These calculated values have been blurred a little, so none is exact

approximate DFT-HSE06 run on 4H-SiC (space group No. 186), Cl–Mg complex (Cl_{C}–Mg_{Si}) finished: binding energy of the complex (EF at midgap, positive = bound) = 3.74 eV
approximate DFT-HSE06 run on β-Ga2O3, Ca–Hf complex (Ca_{Ga}–Hf_{Ga}) finished: binding energy of the complex (EF at the CBM, positive = bound) = 0.2 eV
approximate DFT-HSE06 run on diamond cubic Si (space group Fd-3m), B on Si's site next to interstitial H finished: binding energy of the complex ((B_{Si}–H_{i})^{0} from B_{Si}^{-1} + H_{i}^{+1}, positive = bound) = 1.12 eV
approximate DFT-HSE06 run on α-quartz SiO2, N–vacancy complex (N_{O}–V_{O}) (remark: N_O–v_O(+2) has rearranged away from the named sites) finished: binding energy of the complex ((N_{O}–V_{O})^{+2} from N_{O}^{0} + V_{O}^{+2}, positive = bound) = 1.68 eV
approximate DFT-HSE06 run on monoclinic HfO2 (space group No. 14), Nb–F complex (Nb_{Hf}–F_{i}) (remark: Nb_Hf–F_i can rearrange into a lower defect; the host may rearrange around F_i(0); F_i can rearrange into a lower defect) finished: binding energy of the complex ((Nb_{Hf}–F_{i})^{+1} from Nb_{Hf}^{+1} + F_{i}^{0}, positive = bound) = -0.06 eV
approximate DFT-HSE06 run on diamond (C), C–H complex (C_{i}–H_{i}) finished: binding energy of the complex ((C_{i}–H_{i})^{+1} from C_{i}^{0} + H_{i}^{+1}, positive = bound) = 3.49 eV
approximate DFT-HSE06 run on alpha-Al2O3, C–Y complex (C_{Al}–Y_{Al}) finished: binding energy of the complex ((C_{Al}–Y_{Al})^{+1} from C_{Al}^{+1} + Y_{Al}^{0}, positive = bound) = 0.37 eV
approximate DFT-HSE06 run on CuAu-I ordered In0.5Ga0.5As, Te–vacancy complex (Te_{As}–V_{Ga}), long-range-ordered alloy (remark: v_Ga can rearrange into a lower defect) finished: binding energy of the complex ((Te_{As}–V_{Ga})^{-2} from Te_{As}^{+1} + V_{Ga}^{-3}, positive = bound) = 1.62 eV
approximate DFT-HSE06 run on GaP, N–H complex (N_{P}–H_{i}) finished: binding energy of the complex (neutral pair from neutral constituents, positive = bound) = 1.49 eV
approximate DFT-HSE06 run on rutile SnO2, Sb–Ta complex (Sb_{Sn}–Ta_{Sn}) finished: binding energy of the complex (EF at the VBM, positive = bound) = -0.55 eV
approximate DFT-HSE06 run on monoclinic ZrO2, C–H complex (C_{O}–H_{i}) finished: binding energy of the complex ((C_{O}–H_{i})^{+1} from C_{O}^{0} + H_{i}^{+1}, positive = bound) = 1.47 eV
approximate DFT-HSE06 run on beta-Si3N4, P–P complex (P_{Si}–P_{Si}) finished: binding energy of the complex (neutral pair from neutral constituents, positive = bound) = 3.02 eV